Learned estimates of DFT results (not simulated directly):

At the ML-r²SCAN+rVV10 level, Si17H13BF2N2O (P-1) shows a density of 1.74 g/cm³.
According to ML-r²SCAN, ZrTi₂Ga (Amm2) has a density of 5.86 g/cm³.
At the ML-r²SCAN level, LaCoRu2C2 (R-3m) shows a density of 8.68 g/cm³.
According to ML-r²SCAN+rVV10, Cs₇LaBe₇InBi₂₃ (P4̄3m) has a density of 7.61 g/cm³.